| crystal | symmetry | system | method | remark | result |
|---|---|---|---|---|---|
| tetragonal Sr3Ga2O6 | I4/mmm, tetragonal | interstitial hydrogen | an ML model of the study of a defect (r2SCAN, against HSE06's band edges, with one trapped carrier's self-interaction removed) | further charges may be stable | defect formation enthalpy at mid-gap EF under the growth conditions most favourable to the defect 0.47 eV |
| monoclinic cadmium tetraphosphide | P21/c, monoclinic | silicon replacing phosphorus, optimal growth conditions for forming the defect | ML-r2SCAN with HSE06 band edges | further charges may be stable | defect formation energy with EF halfway between the VBM and CBM 0.42 eV |
| CaAs2 | I4122 | Ca vacancy, in the growth that favours it most | ML-r2SCAN with HSE06 band edges | further charges may be stable | defect formation energy with EF halfway between the VBM and CBM 1.81 eV |
| triclinic C5H8BrIN2OS | P-1, triclinic | vacancy on the hydrogen sublattice, optimal growth conditions for forming the defect | ML-r2SCAN with HSE06 band edges | further charges may be stable | defect formation energy with EF halfway between the VBM and CBM 1.46 eV |
| AgGaTeS | Cc | Sb on S's site | an ML model of the study of a defect (r2SCAN+rVV10, against HSE06's band edges) | further charges may be stable | defect formation enthalpy at mid-gap EF under the growth conditions most favourable to the defect 1.03 eV |
| orthorhombic In4As3P | Pmm2, orthorhombic | thulium replacing indium, optimal growth conditions for forming the defect | ML-r2SCAN+rVV10 with HSE06 band edges | further charges may be stable | defect formation energy with EF halfway between the VBM and CBM 1.69 eV |
| monoclinic Ag2Al2Te3Se | C2, monoclinic | fluorine replacing tellurium, optimal growth conditions for forming the defect | ML-r2SCAN+rVV10 with HSE06 band edges | further charges may be stable | defect formation energy with EF halfway between the VBM and CBM 2.25 eV |
| CaFe4O7 | Pmn21 | O vacancy, in the growth that favours it most | ML-r2SCAN with HSE06 band edges | further charges may be stable | defect formation energy with EF halfway between the VBM and CBM 0.97 eV |
| K2In4Se13 | P21/c | Cl on Se's site, in the growth that favours it most | ML-r2SCAN with HSE06 band edges | further charges may be stable | defect formation energy with EF halfway between the VBM and CBM 0.82 eV |
| triclinic Zr9Sc4Ga8O36 | P-1, triclinic | antisite scandium on the zirconium sublattice, optimal growth conditions for forming the defect | ML-r2SCAN with HSE06 band edges | further charges may be stable | defect formation energy with EF halfway between the VBM and CBM -0.24 eV |
| Cs4Ti3S14 | C2/c | S vacancy, in the growth that favours it most | ML-r2SCAN with HSE06 band edges | further charges may be stable | defect formation energy with EF halfway between the VBM and CBM 0.28 eV |
| rhombohedral GaBN2 | R3m, rhombohedral | oxygen replacing nitrogen | an ML model of the study of a defect (r2SCAN, against HSE06's band edges) | further charges may be stable | defect formation enthalpy at mid-gap EF under the growth conditions most favourable to the defect 0.34 eV |
| InGa2As3 | Cc | Sn on In's site | an ML model of the study of a defect (r2SCAN+rVV10, against HSE06's band edges) | further charges may be stable | defect formation enthalpy at mid-gap EF under the growth conditions most favourable to the defect -0.01 eV |
| rhombohedral CdInPSe | R3m, rhombohedral | nitrogen replacing selenium, optimal growth conditions for forming the defect | ML-r2SCAN+rVV10 with HSE06 band edges | further charges may be stable | defect formation energy with EF halfway between the VBM and CBM 2.43 eV |
| rhombohedral Be7Hf(BO3)6 | R-3, rhombohedral | vacancy on the boron sublattice, optimal growth conditions for forming the defect | ML-r2SCAN with HSE06 band edges | further charges may be stable | defect formation energy with EF halfway between the VBM and CBM 3.64 eV |
| double perovskite Ca2ScSbO6 | - | antisite scandium on the antimony sublattice | an ML model of the study of a defect (r2SCAN+rVV10, against HSE06's band edges, with one trapped carrier's self-interaction removed) | further charges may be stable | defect formation enthalpy at mid-gap EF under the growth conditions most favourable to the defect 0.25 eV |
| MgZn3Se4 | P-43m | Ni on Mg's site | an ML model of the study of a defect (r2SCAN, against HSE06's band edges) | further charges may be stable | defect formation enthalpy at mid-gap EF under the growth conditions most favourable to the defect 0.45 eV |
| hexagonal Y3NaGeSe7 | P63, hexagonal | antisite yttrium on the germanium sublattice, optimal growth conditions for forming the defect | ML-r2SCAN with HSE06 band edges | further charges may be stable | defect formation energy with EF halfway between the VBM and CBM 1.86 eV |
| CaF2 | Fm-3m | interstitial H | an ML model of the study of a defect (r2SCAN, against HSE06's band edges) | further charges may be stable | defect formation enthalpy at mid-gap EF under the growth conditions most favourable to the defect 1.92 eV |
| trigonal SrCa2O3 | P-3m1, trigonal | interstitial copper | an ML model of the study of a defect (r2SCAN, against HSE06's band edges) | further charges may be stable | defect formation enthalpy at mid-gap EF under the growth conditions most favourable to the defect 3.72 eV |
| Am2InLaO6 | P21/c | Am vacancy, in the growth that favours it most | ML-r2SCAN with HSE06 band edges | further charges may be stable | defect formation energy with EF halfway between the VBM and CBM 1.01 eV |
| orthorhombic GaAl3P4 | Pmn21, orthorhombic | cadmium replacing gallium | an ML model of the study of a defect (r2SCAN, against HSE06's band edges) | further charges may be stable | defect formation enthalpy at mid-gap EF under the growth conditions most favourable to the defect 0.53 eV |
| tetragonal Ac2MgO4 | I4/mmm, tetragonal | interstitial hydrogen | an ML model of the study of a defect (r2SCAN, against HSE06's band edges) | further charges may be stable | defect formation enthalpy at mid-gap EF under the growth conditions most favourable to the defect 0.61 eV |
| hexagonal La3ZnGaS7 | P63, hexagonal | zirconium replacing lanthanum, optimal growth conditions for forming the defect | ML-r2SCAN with HSE06 band edges | further charges may be stable | defect formation energy with EF halfway between the VBM and CBM 1.09 eV |